Estimated by a model fitted to DFT

[estimated r2SCAN+rVV10] R-3m Bi(01-12) on Pm-3n Cr3Si(110): work of interfacial separation = 3.16 J/m²
[estimated r2SCAN+rVV10] hexagonal barium nickelate (11-20)/orthorhombic lead bromide (100): work of interfacial separation = 1.09 J/m²
[estimated r2SCAN+rVV10] P-3m1 HfTe2(0001) on Cmcm BaCu4S3(010) (remark: this method failed a lab check: work of separation): work of interfacial separation = 0.47 J/m²
[estimated r2SCAN+rVV10] tetragonal SrGa4(101)/bcc tantalum(110): work of interfacial separation = 3.19 J/m²
[estimated r2SCAN+rVV10] P4/mbm YB4(100) on I4/mmm Pt2Si(101): work of interfacial separation = 3.01 J/m²
[estimated r2SCAN+rVV10] cubic ZrMo2(100)/hexagonal zinc oxide (11-20) (remark: this method failed a lab check: work of separation): work of interfacial separation = 3.01 J/m²
[estimated r2SCAN+rVV10] tetragonal thorium oxysulfide (001)/CsCl-type thallium chloride (100): work of interfacial separation = 0.26 J/m²
[estimated r2SCAN+rVV10] iridium(111) bonded to N-terminated ε-TaN-structured tantalum nitride (11−21) (remark: this method has passed no lab check, and failed one on pairs that react): work of separation (WoS) = 3.25 J/m²
[estimated r2SCAN+rVV10] orthorhombic dimolybdenum carbide (010)/hexagonal Pt2B(0001): work of interfacial separation = 4.07 J/m²
[estimated r2SCAN+rVV10] tetragonal Mo3B2(201)/fcc silver(100): work of interfacial separation = 2.53 J/m²
[estimated r2SCAN+rVV10] P4/mmm TiAl(101) on Pm-3m BaNbO3(110): work of interfacial separation = 2.02 J/m²
[estimated r2SCAN+rVV10] Cu3Au(111) bonded to tin dioxide (101) (remark: this method failed a lab check: a work of adhesion's change between two substrates): work of separation (WoS) = 1.82 J/m²
[estimated r2SCAN+rVV10] cubic BaNbO3(100)/NaCl-type ThGe(100): work of interfacial separation = 1.51 J/m²
[estimated r2SCAN+rVV10] hexagonal Nb3Te4(10-10)/cubic TiIr3(100): work of interfacial separation = 2.49 J/m²
[estimated r2SCAN+rVV10] orthorhombic SrNbO3(010)/defect chalcopyrite zinc aluminum selenide (100) (remark: this method failed a lab check: work of separation): work of interfacial separation = 0.97 J/m²
[estimated r2SCAN+rVV10] trigonal discandium carbide (01-11)/hexagonal LiPd(0001): work of interfacial separation = 2.9 J/m²
[estimated r2SCAN+rVV10] CsCl-type thorium monotelluride (100)/orthorhombic CaAg(010): work of interfacial separation = 1.47 J/m²
[estimated r2SCAN+rVV10] tetragonal trinickel phosphide (101)/orthorhombic aluminum tantalate (010) (remark: this method failed a lab check: work of separation): work of interfacial separation = 1.26 J/m²
[estimated r2SCAN+rVV10] tetragonal HfSiS(001)/tetragonal Sr4As2O(001) (remark: this method failed a lab check: work of separation): work of interfacial separation = 0.5 J/m²
[estimated r2SCAN+rVV10] orthorhombic bismuth indate (100)/cubic aluminum arsenide (110): work of interfacial separation = 1.85 J/m²
[estimated r2SCAN+rVV10] cubic Ir3Ge7(110)/tetragonal lanthanum oxybromide (001) (remark: this method failed a lab check: work of separation): work of interfacial separation = 0.41 J/m²
[estimated r2SCAN+rVV10] Pm-3m ZrRh3(111) on R-3 CaSnO3(0001) (remark: this method failed a lab check: work of separation): work of interfacial separation = 1.32 J/m²
[estimated r2SCAN+rVV10] hexagonal molybdenum monocarbide (11-20)/D0a TaNi3(010): work of interfacial separation = 4.56 J/m²
[estimated r2SCAN+rVV10] P63/mmc Mg(0001) on P42/nmc ZrO2(001) (remark: this method failed a lab check: work of separation): work of interfacial separation = 0.96 J/m²
[estimated r2SCAN+rVV10] Ti(0001) on Si-ended CoSi(111) (FeSi structure) (remark: this method has passed no lab check, and failed one on pairs that react): work of separation (WoS) = 4.83 J/m²
[estimated r2SCAN+rVV10] tantalum nitride (10-11) [P-6m2]/trigonal MgBe2N2(0001) (remark: this method failed a lab check: work of separation): work of interfacial separation = 1.93 J/m²
[estimated r2SCAN+rVV10] P63/mmc Hf(10-11) on I41/amd CaCrO4(110) (remark: this method failed a lab check: work of separation): work of interfacial separation = 3.66 J/m²
[estimated r2SCAN+rVV10] fcc platinum(110)/γ′-Cu3Al(100): work of interfacial separation = 4.23 J/m²
[estimated r2SCAN+rVV10] cubic beryllium selenide (111)A/orthorhombic potassium trisulfide (110): work of interfacial separation = 0.55 J/m²
[estimated r2SCAN+rVV10] tetragonal ditantalum boride (001)/cubic copper(I) iodide (100) (remark: this method failed a lab check: work of separation): work of interfacial separation = 2.02 J/m²
[estimated r2SCAN+rVV10] cubic strontium manganite (111)/α-GaGeTe(0001): work of interfacial separation = 0.52 J/m²
[estimated r2SCAN+rVV10] hexagonal LiPd(10-10)/half-Heusler niobium iron antimonide (100) (remark: this method failed a lab check: work of separation): work of interfacial separation = 2.8 J/m²